{"formula": "orthorhombic Mg2Ag3Al5 intermetallic", "sg": "#36", "xc": "ML-r²SCAN", "ωp [eV]": 4.62}
{"formula": "orthorhombic Hf3FeRu2 intermetallic", "sg": "#65", "xc": "ML-r²SCAN", "ωp [eV]": 3.53}
{"formula": "tetragonal La2Pt6MgC (lanthanum platinum magnesium carbide)", "sg": "#107", "xc": "ML-r²SCAN", "ωp [eV]": 3.23}
{"formula": "Co10AlB3", "sg": "Fm-3m", "xc": "ML-r²SCAN", "ωp [eV]": 2.62}
{"formula": "tetragonal Hf2Ga5Ag18Au intermetallic", "sg": "#127", "xc": "ML-r²SCAN", "ωp [eV]": 3.97}
{"formula": "LuNiB4", "sg": "I4/mmm", "xc": "ML-r²SCAN", "ωp [eV]": 2.78}
{"formula": "rhombohedral Cu3Na2As2 (copper sodium arsenide)", "sg": "#166", "xc": "ML-r²SCAN", "ωp [eV]": 3.47}
{"formula": "trigonal Nb12V3Ge11 (niobium vanadium germanide)", "sg": "#156", "xc": "ML-r²SCAN", "ωp [eV]": 2.13}